Machine-learning estimates, not calculations

| Formula | Theory | Remark | W_sep [J/m²] |
|---|---|---|---|
| R3c BiAlO3(11-20) on a Pm-3m TlBr(110) substrate | ML-estimated r2SCAN+rVV10 | - | 0.7 |
| Pm-3m VTc(110) on Pnnm Ti2Se(010) | ML-estimated r2SCAN+rVV10 | - | 3.8 |
| P-3m1 Co2AlSi2(11-20) on a P6_422 TaSi2(10-10) substrate | ML-estimated r2SCAN+rVV10 | - | 3.4 |
| Im-3m Nb(110) on Pm-3m KMgF3(110) | ML-estimated r2SCAN+rVV10 | this method failed a lab check: work of separation | 0.7 |
| Pm-3m ScRh3(111) on a P6_3/mmc Mg(0001) substrate | ML-estimated r2SCAN+rVV10 | - | 2.8 |
| Pm-3m MgPd(110) on a Fdd2 Ba3P4(100) substrate | ML-estimated r2SCAN+rVV10 | this method failed a lab check: work of separation | 1.4 |
| Pm-3n Mo3Si(111) on Fm-3m Rh2P(111) | ML-estimated r2SCAN+rVV10 | - | 4.3 |
| R-3c Ga2O3(10-11) on a R-3m B6O(10-11) substrate | ML-estimated r2SCAN+rVV10 | - | 3.8 |